crystal, symmetry, method, result
CrFeGe, Pnma, ML-DFT-r2SCAN, C66 81.2 GPa
Sn9As6OS2, P3m1, ML-DFT-r2SCAN, bare Drude plasma energy 2.11 eV